# Approximate values from a learned model for materials that may not exist (not simulated directly)

When the (201) facet of La$_3$Pt$_2$Cu (space group No. 62) is calculated with ML-DFT-r2SCAN, the work function φ is 2.83 eV.
When the (001) facet of Cr$_2$Se$_3$ (chromium sesquiselenide) (space group No. 11) (from the bulk band edges) is calculated with ML-DFT-HSE06, the VBM depth below vacuum is 5.80 eV.
When a missing iodine atom (v$_{\mathrm{I}}$) in ordered MgI$_{1.5}$Br$_{0.375}$Cl$_{0.125}$ (space group No. 148) is calculated with ML-r2SCAN+rVV10 with HSE06 band edges (remark: further charges may be stable), the charge-state transition level (0/-) referenced to the VBM is 3.53 eV.
We ran ML-r2SCAN with hybrid band edges on an Y$_{0.6}$Mg$_{0.4}$O$_{1.3}$/GaN stack (remark: a learned potential made the glass; this method failed a lab check) and found that its electron injection barrier is 1.26 eV.
We ran ML-DFT-r2SCAN on W2MoMnB4 (space group Pmm2) and found that its intraband plasma frequency is 4.70 eV.
When the interface between HfGa$_2$ and 4H-SiC(000$\bar{1}$) is calculated with ML-DFT-r2SCAN, the interface energy per unit area is 1.81 J/m2.
When oxygen in molybdenum at 700 K is calculated with ML-DFT-r2SCAN, the grain-boundary segregation free energy ΔG$_{seg}$ is -2.66 eV.
We ran ML-r2SCAN+rVV10 on amorphous 56.2Al$_2$O$_3$–34.4GeO$_2$–9.4SrO (mol%) (remark: a learned potential made the glass) and found that its tensile modulus is 128 GPa.
We ran ML-DFT-HSE06 on a phosphorus dopant on a nitrogen site (P$_{\mathrm{N}}$) in BN (boron nitride) (space group No. 194) (remark: further charges may be stable) and found that its charge-state transition level (+/0) referenced to the VBM is 0.52 eV.
We ran ML-r2SCAN with HSE06 band edges on a fluorine dopant on a selenium site (F$_{\mathrm{Se}}$) in In$_2$TeSe$_4$ (space group No. 12) (at the allowed chemical potentials that minimize its formation energy) (remark: further charges may be stable) and found that its defect formation energy at mid-gap is 0.78 eV.
We ran ML-DFT-r2SCAN on the (101) facet of AgAlPbSe$_4$ (space group No. 82) and found that its E$_{surf}$ is 0.30 J/m2.
When a-As$_{25}$Sb$_{12}$Te$_{63}$ is calculated with ML-DFT-HSE06 (remark: a learned potential made the glass), the predicted E$_g$ (without band tails) is 1.23 eV.
When a neutral missing manganese atom (v$_{\mathrm{Mn}}$) in La$_2$MnCuAs$_2$O$_2$ (space group No. 115) (Mn-rich regime) is calculated with ML-DFT-r2SCAN, the formation energy is 1.62 eV.
When K$_2$SrPa$_2$Co$_3$IrO$_{18}$ (space group No. 149) is calculated with ML-r2SCAN+U and HSE06, the static dielectric constant κ is 13.8.
We ran ML-r2SCAN+rVV10 on Ga$_2$Si$_5$O$_{13}$ (space group No. 15) and found that its electron band mass is 0.50 m_0.
When In0.0625Al0.9375N/In0.125Al0.5Ga0.375N on GaN(0001) is calculated with ML-HSE06 with spin–orbit coupling (remark: this method failed a lab check), the valence band discontinuity ΔE$_v$ (positive if higher in In$_{0.0625}$Al$_{0.9375}$N) is -0.35 eV.